ML estimates for possibly hypothetical materials (not simulated directly)

[ML-DFT-r2SCAN] cadmium magnesium sulfide (CdMgS2) (I-42d), (101) slab, from the bulk band edges: electron affinity = 4.0 eV
[ML-DFT-HSE06] silver bismuth selenide (AgBiSe2) (R-3m), (0001) slab, from the bulk band edges: electron affinity = 4.1 eV
[ML-r²SCAN+U] (110)-oriented MgNiSi2O6 surface (P2221), from the bulk band edges: electron affinity = 3.3 eV
[ML-DFT-r2SCAN] BeW2O4 (I41/a), (103) surface, from the bulk band edges: electron affinity = 2.9 eV
[ML-DFT-HSE06] barium lanthanum oxide (Ba3La4O9) (R32), (10-14) slab, from the bulk band edges: electron affinity = 0.1 eV
[ML-DFT-r2SCAN] (011)-oriented MgCa2(PO4)2 surface (P-1), from the bulk band edges: electron affinity = 0.9 eV
[ML-r²SCAN+rVV10] (001)-oriented SbAs3Se6 surface (P21/m), from the bulk band edges: electron affinity = 4.4 eV
[ML-DFT-HSE06] (001)-oriented Ba2Ag2MnO2Se2 surface (I4/mmm), from the bulk band edges: electron affinity = 3.8 eV
[ML-DFT-HSE06] (001)-oriented Cd2Si2SbAs3 surface (C2), from the bulk band edges: electron affinity = 3.7 eV
[ML-DFT-HSE06] (010)-oriented P3N5 surface (C2/c), from the bulk band edges: electron affinity = 2.1 eV
[ML-DFT-r2SCAN] (100)-oriented RuGeO4 surface (Cmmm), from the bulk band edges: electron affinity = 6.2 eV
[ML-DFT-HSE06] Mg2OSe (Pmmn), (101) surface, from the bulk band edges: electron affinity = 2.2 eV